| Formula | Space group | System | Functional | Remark | Result |
|---|---|---|---|---|---|
| Ba3Si4 | P4_2/mnm, #136 | V_Si^×, Si-rich | ML-DFT (r2SCAN) | - | energy of formation 1.2 eV |
| amorphous gallium-arsenic-tellurium (28 at.% Ga, 11 at.% As and 61 at.% Te) | - | - | ML-DFT (r2SCAN) | a learned potential made the glass | static relative permittivity 20 |
| NaTeAlS4 | P2_1/m, #11 | - | ML-DFT (r2SCAN) | - | me* 0.6 m0 |
| SnTe3S15 | P-6, #174 | - | ML-hybrid DFT (HSE06) | - | clamped-ion dielectric permittivity ε(∞) 5.9 |
| CsK2InI4 | P2/m, #10 | - | ML-r2SCAN+rVV10 | - | predicted band gap 3.2 eV |
| a-Al0.5Pr0.5O0.33N0.78/GaN heterojunction | - | - | ML-r2SCAN with hybrid band edges | a learned potential made the glass; this method failed a lab check; 4f levels left out | conduction band offset (Al0.5Pr0.5O0.33N0.78 minus GaN) 0.7 eV |
| Cu(001) coating on β-gallia-structured Ga2O3(100) | - | - | ML-r2SCAN+rVV10 with HSE06 band edges | - | n-type Schottky barrier 0.4 eV |
| 1L-MoSSe (Se side down) contacted by Ti3C2Cl2 | - | - | ML-r2SCAN+rVV10 with HSE06 band edges | this method failed a lab check | n-type Schottky barrier 1.0 eV |
| inverse spinel copper cobaltite | Imma, #74 | (101) face, from the bulk band edges | ML-hybrid DFT (HSE06) | - | IP 5.5 eV |
| amorphous lanthanum-antimony-selenium (37 at.% La, 10 at.% Sb and 53 at.% Se) | - | - | ML-r2SCAN+rVV10 | a learned potential made the glass | density ρ 5.9 g/cm³ |
| V9W3Au6C8 | Pmm2, #25 | - | ML-DFT (r2SCAN) | - | predicted band gap 0.0 eV |
| Ti63Bi | Fmm2, #42 | (010) face | ML-DFT (r2SCAN) | - | surface energy σ 1.9 J/m² |
| HgZnS2 | P-31c | temperature: 300 | ML-r2SCAN+rVV10 | - | Tr(κL)/3 of the isotopically pure material at 300 K (BTE, r2SCAN functional) 1.9 W m-1 K-1 |
| amorphous Si30.5Y8.1O38.1N23.3 | - | - | ML-DFT (r2SCAN) | a learned potential made the glass | formation energy E_f -2.3 eV/atom |
| LaAl0.5Lu0.5O3/Ba0.5Sr0.5Zr0.75Sn0.25O3 on SrSnO3(001) | - | - | an ML model of a dielectric-dependent hybrid with spin–orbit coupling | this method failed a lab check | hole barrier from LaAl0.5Lu0.5O3 into Ba0.5Sr0.5Zr0.75Sn0.25O3 0.8 eV |
| 1L-Bi2Te3 contacted by Au(100) | - | - | ML-r2SCAN+rVV10 with HSE06 band edges | this method failed a lab check | n-type Schottky barrier -0.6 eV |
| monolayer SnO on CoSi2(110) | - | - | ML-r2SCAN+rVV10 with HSE06 band edges | this method failed a lab check | n-type Schottky barrier 1.6 eV |
| a-Ti0.9La0.1O1.95/GaAs heterojunction | - | - | ML-r2SCAN with hybrid band edges | a learned potential made the glass; this method failed a lab check | conduction band offset (Ti0.9La0.1O1.95 minus GaAs) 0.7 eV |
| Al2GeS | I-42d | (110) surface | ML-DFT (r2SCAN) | - | IP 5.2 eV |
| amorphous Si19.2B9.6Hf6Al5.2O34.8N25.2 | - | - | ML-DFT (r2SCAN) | a learned potential made the glass | static relative permittivity 8 |
| germanium monosulfide | Ama2, #40 | - | ML-hybrid DFT (HSE06) | - | E_form -0.2 eV/atom |
| Sb2TeSe2(0001) (R3m) covered by WS2(0001) (P6_3/mmc) | - | - | ML-r2SCAN+rVV10 | this method failed a lab check | work of separation (WoS) 0.3 J/m² |
| AuPd2Fe15 | Fd-3m | - | ML-r2SCAN, quasi-harmonic to first order | - | average linear CTE at 300 K (r2SCAN) 12 10⁻⁶/K |
| Na(100) (Im-3m) covered by Ag(111) (Fm-3m), coincidence cell 3 | - | - | ML-r2SCAN+rVV10 | this method failed a lab check | work of separation (WoS) 1.1 J/m² |